Estimates from a network trained on simulations for materials that may not exist (not simulated directly).

We ran ML-DFT (r2SCAN) on Ir solute in Ti at 450 K and found that its GB segregation free energy is -0.54 eV.

We ran ML-DFT (r2SCAN) on Co solute in Pt at 450 K and found that its GB segregation free energy is 0.04 eV.